Predictions of a model fitted to DFT for known or invented materials (not first-principles results).

[ML-r2SCAN+rVV10] P13H5F5O2 (space group P21, #4): hole mass = 3.08 m_e
[ML-r2SCAN+U] PtCaF6 (space group R-3): hole mass = 9.7 m_e
[ML-r2SCAN+rVV10] YH4NaKO4·2H2O (space group P212121, #19): hole mass = 17.1 m_e
[ML-DFT (r2SCAN)] K3Er(SO4)3 (space group Pc): hole mass = 26.3 m_e